Within ML-r²SCAN, NaFe₇Ni₇Sn₉Pd₁₀ in P6₃/mmc, no. 194 is found to have a R at λ = 633 nm of 56.4 %. the nickel gold antimonide NiAu₄Sb₅ in C2/m, no. 12 was studied in ML-r²SCAN, where its R at λ = 633 nm equals 71.0 %. the Mg-Ag-Al compound Mg₃Ag₅Al₆ in Immm, no. 71 was studied in ML-r²SCAN, where its R at λ = 633 nm equals 69.6 %. Within ML-r²SCAN+rVV10, the bismuth tin sulfide BiSnS₃ in P2₁/m, no. 11 is found to have a R at λ = 633 nm of 34.8 %. the Sr-Ni-Pt-Sn compound Sr₂Ni₃PtSn₄ in P4̄m2, no. 115 was studied in ML-r²SCAN, where its R at λ = 633 nm equals 58.7 %. the Ba-Ag-Sn compound BaAg₄Sn in F4̄3m, no. 216 was studied in ML-r²SCAN, where its R at λ = 633 nm equals 69.6 %. Within ML-r²SCAN, the Zr-W-Mg compound Zr₄WMg₃ in P4/mmm, no. 123 is found to have a R at λ = 633 nm of 55.9 %. Within ML-r²SCAN, the scandium silver tin antimonide Sc₂Ag₄Sn₃Sb in P4̄m2, no. 115 is found to have a R at λ = 633 nm of 58.9 %. the calcium iridium gold boride CaIr₃AuB in P6/mmm, no. 191 was studied in ML-r²SCAN, where its R at λ = 633 nm equals 60.4 %. Within ML-r²SCAN+rVV10, the barium lanthanum indium oxide BaLa₂InO in P4/mmm, no. 123 is found to have a R at λ = 633 nm of 57.1 %. Pd₃Sb₂Te₂ in R3̄m, no. 166 was studied in ML-r²SCAN, where its R at λ = 633 nm equals 64.9 %. the La-Pt-Mg compound LaPt₂Mg₂ in P4/nmm, no. 129 was studied in ML-r²SCAN, where its R at λ = 633 nm equals 58.8 %. the manganese aluminum gallium carbide Mn₂Al₄Ga₂C in P4/mmm, no. 123 was studied in ML-r²SCAN, where its R at λ = 633 nm equals 54.5 %. Within ML-r²SCAN, TePd2Bi in Fm-3m is found to have a R at λ = 633 nm of 60.4 %. Within ML-r²SCAN, InNb6Te3S5 in P-6 is found to have a R at λ = 633 nm of 45.9 %. Within ML-r²SCAN+rVV10, the Cu-Sn-In compound Cu₅SnIn₄ in I4/m, no. 87 is found to have a R at λ = 633 nm of 76.4 %.